Machine-learning estimates, not calculations

tetragonal SnO(001) covered by trigonal SnS2(0001) by estimated r2SCAN+rVV10 → work of separation 0.25 J/m²
I4/mmm Mn3Ga(001) on I41/amd YSi2(101) by estimated r2SCAN+rVV10 → work of separation 2.97 J/m²
hexagonal WS2(0001) covered by cubic GaSb(111)A by estimated r2SCAN+rVV10 → work of separation 0.3 J/m²
triclinic HfZrO4(001) [baddeleyite (001)] covered by marcasite-type CuSe2(010) by estimated r2SCAN+rVV10 (remark: this method failed a lab check: work of separation) → work of separation 0.49 J/m²
P-6m2 TaN(10-10) on P4/mmm BaNb4O6(100) by estimated r2SCAN+rVV10 → work of separation 3.6 J/m²
tetragonal AlInAs2(112) [zincblende (110)] covered by vacancy-ordered double perovskite Cs2ZrCl6(110) by estimated r2SCAN+rVV10 → work of separation 0.19 J/m²
Im-3m Fe(110) on P4/nmm LaCuOS(101) by estimated r2SCAN+rVV10 (remark: this method failed a lab check: work of separation) → work of separation 1.97 J/m²
C15 LuIr2(111) covered by fluorite-type PtIn2(111) by estimated r2SCAN+rVV10 → work of separation 2.48 J/m²
cubic CaSe(100) covered by orthorhombic RuSb2(101) by estimated r2SCAN+rVV10 → work of separation 0.61 J/m²
NaCl-type LuN(100) covered by 1T-PtTe2(0001) by estimated r2SCAN+rVV10 (remark: this method failed a lab check: work of separation) → work of separation 0.84 J/m²
I41md NbAs(001) on P42/mnm IrO2(110) by estimated r2SCAN+rVV10 → work of separation 4.26 J/m²
tetragonal AgAlSe2(101) covered by trigonal Zr5Te6(10-11) by estimated r2SCAN+rVV10 (remark: this method failed a lab check: work of separation) → work of separation 0.54 J/m²
Co(0001) on top of B-terminated MgB2(10−14) by estimated r2SCAN+rVV10 (remark: this method has passed no lab check, and failed one on pairs that react) → work of separation 2.96 J/m²
I41/amd CaCrO4(110) on Fm-3m KCl(100) by estimated r2SCAN+rVV10 → work of separation 0.28 J/m²
P-3m1 PdTe2(0001) on F-43m BeTe(111)A by estimated r2SCAN+rVV10 (remark: this method failed a lab check: work of separation) → work of separation 0.61 J/m²
orthorhombic BeSiN2(100) covered by tetragonal MoO2(100) by estimated r2SCAN+rVV10 (remark: this method failed a lab check: work of separation) → work of separation 2.13 J/m²
body-centered tetragonal In(101) covered by hexagonal NiSb(10-11) by estimated r2SCAN+rVV10 → work of separation 1.94 J/m²
Fddd TiGe2(010) on I4/mmm Ca2ZnN2(001) by estimated r2SCAN+rVV10 (remark: this method failed a lab check: work of separation) → work of separation 0.94 J/m²
hexagonal BaAgP(0001) covered by tetragonal BaTiO3(210) by estimated r2SCAN+rVV10 → work of separation 1.05 J/m²
tetragonal Ir3Si(001) covered by δ-Ni2Si(001) by estimated r2SCAN+rVV10 → work of separation 4.75 J/m²
D03 Fe3Si(100) covered by tetragonal ZrH2(101) by estimated r2SCAN+rVV10 → work of separation 3.1 J/m²
orthorhombic Pt2Ge3(001) covered by tetragonal TaP(001) by estimated r2SCAN+rVV10 → work of separation 3.9 J/m²
hexagonal Zr(0001) covered by cubic Ni3Ge(111) by estimated r2SCAN+rVV10 → work of separation 4.3 J/m²
antiperovskite Ti3AlC(100) covered by tetragonal TiSb2(110) by estimated r2SCAN+rVV10 → work of separation 2.54 J/m²